# Properties predicted by machine learning for real and hypothetical materials (not first-principles results)

[ML-r²SCAN] Ag with H in solid solution (750 K): free energy of segregation to grain boundaries = 0.0 eV
[ML-r²SCAN] Mo with Co in solid solution (600 K): free energy of segregation to grain boundaries = -1.1 eV
[ML-r²SCAN] Pd with La in solid solution (400 K): free energy of segregation to grain boundaries = -1.0 eV
[ML-r²SCAN] Ta in W at 800 K: free energy of segregation to grain boundaries = -0.2 eV
[ML-r²SCAN] Au with B in solid solution (900 K): free energy of segregation to grain boundaries = -0.2 eV
[ML-r²SCAN] Ti with N in solid solution (600 K): free energy of segregation to grain boundaries = -0.1 eV
[ML-r²SCAN] Al with As in solid solution (750 K): free energy of segregation to grain boundaries = -0.5 eV
[ML-r²SCAN] Cu with Y in solid solution (400 K): free energy of segregation to grain boundaries = -1.5 eV
[ML-r²SCAN] Li in Rh at 850 K: free energy of segregation to grain boundaries = -0.3 eV
[ML-r²SCAN] Cu with Mg in solid solution (700 K): free energy of segregation to grain boundaries = -0.5 eV
[ML-r²SCAN] Y in Ni at 750 K: free energy of segregation to grain boundaries = -1.7 eV
[ML-r²SCAN] Pt with Pb in solid solution (750 K): free energy of segregation to grain boundaries = -0.6 eV
[ML-r²SCAN] Ni with Mo in solid solution (600 K): free energy of segregation to grain boundaries = -0.3 eV
[ML-r²SCAN] Cl in Al at 750 K: free energy of segregation to grain boundaries = -1.4 eV
[ML-r²SCAN] Pd with Pb in solid solution (900 K): free energy of segregation to grain boundaries = -0.3 eV
[ML-r²SCAN] Pd with Te in solid solution (400 K): free energy of segregation to grain boundaries = -0.6 eV